Machine-learning estimates, not calculations

Formula, Symmetry, System, Method, Remark, Result
bixbyite In2O3, -, complex of substitutional C on the In sublattice and a Re atom occupying an In site, ML-estimated HSE06, -, Fermi-level-dependent binding energy at mid-gap 0.23 eV
monoclinic ZrO2, P21/c, 1NN complex of Ga on the Zr sublattice with substitutional P on the O site, estimated HSE06, -, binding energy at E_F = the conduction band's bottom 0.79 eV
alpha-quartz GeO2, P3121, interstitial Cu next to interstitial N, ML-estimated HSE06, -, defect-pair binding energy for Cu_i(+1) + N_i(+2) → Cu_i–N_i(+3) -1.09 eV
rock-salt MgO, -, Y_Mg-V_Mg pair [-1], ML-estimated HSE06, -, long-range migration barrier 2.78 eV
tetragonal SrTiO3, -, complex of Ag substituting for Sr and Ge in place of one Sr atom, ML-HSE06, shallow levels aren't counted, (+2/+1) level measured from the valence band maximum 0.58 eV
α-Al2O3, -, aluminum in place of one oxygen atom paired with interstitial beryllium, ML-HSE06, shallow levels aren't counted, location of ε(+7/+5) above the valence band edge 1.8 eV
ZnO, -, "Co interstitial carrying total charge +1, wurtzite", ML-estimated r2SCAN, -, migration barrier 0.63 eV
4H-SiC, -, extra Mn atom between lattice sites immediately neighbouring an empty Si lattice site, ML-predicted HSE06, -, fixed-charge binding energy (q = +1) 4.3 eV
wurtzite GaN, -, complex of As on the N site and interstitial F, surrogate HSE06, shallow levels aren't counted, energy of the +2/+1 transition above the valence band top 0.61 eV
β-Ga2O3, -, nearest-neighbor pair of a Zr atom occupying a Ga site and La at a Ga site, ML-estimated HSE06, shallow levels aren't counted, ε(+2/+1) − E_V 0.32 eV
LiTaO3, R3c, "interstitial Co diffusion, rhombohedral, charge +3", surrogate HSE06, -, migration barrier 2.47 eV
Si-I, -, Pd on Si's site next to Te on Si's site, estimated HSE06, shallow levels aren't counted, energy of the +1/0 transition above the valence band top 0.69 eV
zinc-blende ZnS, F-43m, Be_i-H_i pair, ML-estimated HSE06, -, binding energy (positive if they attract) (between neutral defects) 2.08 eV
bulk 2H-WSe2, -, complex of a Si_Se substitution and substitutional Si on the Se sublattice, surrogate HSE06, shallow levels aren't counted, ε(0/-1) above the valence band maximum 0.76 eV
cassiterite (SnO2), -, nearest-neighbor pair of a H_i interstitial and a Cr atom at an interstitial site, ML-estimated HSE06, shallow levels aren't counted, ε(+2/+1) above the valence band maximum 2.03 eV
fluorite CaF2, -, complex of substitutional Ge on the Ca site and a single Zn atom replacing Ca at nearest-neighbour separation, ML-predicted HSE06, -, reaction energy gain for Ge_Ca(-2) + Zn_Ca(-2) → Ge_Ca–Zn_Ca(-4) -0.07 eV
InP, F-43m, "Ni(i) carrying total charge 0, zinc-blende", ML-predicted HSE06, -, migration barrier 0.7 eV
h-BN, P63/mmc, P at a site normally held by B as a nearest neighbour of a single C atom replacing N, ML-estimated HSE06, shallow levels aren't counted, (0/-1) level measured from the valence band maximum 4.41 eV
baddeleyite-type HfO2, -, V_O-Cu_i complex, surrogate HSE06, -, defect-pair binding energy for v_O(0) + Cu_i(+1) → v_O–Cu_i(+1) 1.59 eV
BAs, F-43m, "N atom at an interstitial site, q = 0, zinc-blende", ML-estimated HSE06, -, hopping barrier for long-range diffusion 1.73 eV
cubic Sc2O3, Ia-3, O monovacancy with one Fe atom in place of a host Sc atom as its nearest neighbour, estimated HSE06, shallow levels aren't counted, 0/-1 level relative to the VBM 4.37 eV
wurtzite AlN, -, "complex of a H atom at an interstitial site and an extra, interstitial Mn atom", ML-HSE06, -, binding energy with pair and constituents neutral 2.37 eV
rutile TiO2, -, Ca-on-Ti substitution directly beside an extra Cr atom between lattice sites, surrogate HSE06, shallow levels aren't counted, energy of the +3/+1 transition above the valence band top 0.39 eV
HfSiO4, -, "interstitial Mn in charge state +2, zircon-type", ML-r2SCAN, -, activation energy for migration 0.45 eV
cubic diamond (C), -, nearest-neighbor pair of a Be atom at an interstitial site and Cl at a C site, ML-HSE06, -, binding energy for Cl_C(-1) + Be_i(0) → Cl_C–Be_i(-1) 3.56 eV
rock-salt TiC, -, P substituting Ti and migrating via a Ti vacancy, ML-predicted r2SCAN, -, hopping barrier for long-range diffusion 4.88 eV
α-quartz SiO2, P3221, C on the Si sublattice with an extra Li atom between lattice sites as its nearest neighbour, ML-estimated HSE06, shallow levels aren't counted, ε(0/-1) − E_V 5.82 eV
ZB GaAs, -, Ga on As's site next to Y on Ga's site, estimated HSE06, -, association energy for Ga_As(+1) + Y_Ga(0) → Ga_As–Y_Ga(+1) 0.35 eV
zincblende cadmium telluride, -, defect pair of a Li interstitial and a vanadium interstitial, ML-predicted hybrid DFT (HSE06), -, "pair binding energy ((Li_i–vanadium_i)[3+] formed from Li_i[1+] + vanadium_i[2+], isolated defects minus complex) -0.51 eV"
ZrSiO4, I41/amd, "Zn migration by the interstitial mechanism, zircon-type, charge +2", ML-predicted r2SCAN, -, migration enthalpy 0.08 eV
Y2O3, -, "interstitial Hf atoms [+4], bixbyite", ML-r2SCAN, -, kinetic barrier to long-range diffusion 2.05 eV
molybdenite (MoS2), P63/mmc, lithium in place of one molybdenum atom next to phosphorus substituting for sulfur, ML-estimated HSE06, shallow levels aren't counted, transition level above valence band (0/-1) 0.38 eV